Estimates, from a fitted model

# ML-estimated band gap energy [electronvolts]; ML-estimated volume per atom [Å³]
GaAs0.9Sb0.1 | 1.13 23.2
La2Mg2Ni3GeO10 | 3.54 11.26
TlSr2S3 (thallium strontium sulfide) | 2.56 27.2
Pr0.38La1.62Ti2O7 | 3.58 12.49
Ho2SnO5 (holmium tin oxide) | 4.48 13.85
Cu3NaTi2O6 (copper sodium titanium oxide) | 2.29 12.00
Zr0.95Y0.05O2 | 5.44 11.51
Sn0.3Ca0.7Se | 1.86 26.6